formula; symmetry; case; method; remark; result
CaMg2WO6(11-20) slab; R3, rhombohedral; from the bulk band edges; ML-r2SCAN meta-GGA; -; ionization energy 7.20 eV
Nb5Zn4Pt; P4/mmm, tetragonal; -; ML-r2SCAN meta-GGA; -; predicted band gap 0.00 eV
Ca7ZnZr12O32; Cm, monoclinic; V_O⁰ center, O-rich chemical potentials; ML-HSE06 hybrid DFT; -; formation energy 5.28 eV
SiSe2; P21/c, monoclinic; Se_i center, at the allowed chemical potentials that minimize its formation energy; ML-r2SCAN+rVV10 with HSE06 band edges; further charges may be stable; formation energy with Fermi level in mid gap 0.84 eV
Sc5Rh4B; P4/mmm; -; ML-HSE06 hybrid DFT; -; predicted band gap 0.00 eV
Sb(0001) on top of WC-terminated ζ-Fe2N-type W2C(110); -; -; ML-r2SCAN+rVV10; this method failed a lab check; work of separation 1.78 J/m²
Sr2SiAg2SbPt4; P4/nmm, tetragonal; -; ML-r2SCAN meta-GGA; -; plasma frequency 4.24 eV
amorphous Al10Sb12Te42Se36; -; -; ML-r2SCAN+rVV10; a learned potential made the glass; formation energy -0.18 eV/atom